Surrogate-model predictions for materials that may not exist (not first-principles results):

When the interface between Cd (0001) and β-silicon nitride-structured Si<sub>3</sub>N<sub>4</sub> (10−10) is calculated with ML-r2SCAN+rVV10 (remark: this method failed a lab check), the reversible work per unit area to separate the interface into two free surfaces is 1.3 J/m^2.